Values estimated by a neural network for real and hypothetical materials.

With ML-r2SCAN+rVV10 with HSE06 band edges, we obtain for the AgAlS₂ (110)/Cu₃AsS₄ (010) heterojunction a valence offset (film less substrate) of -0.99 eV.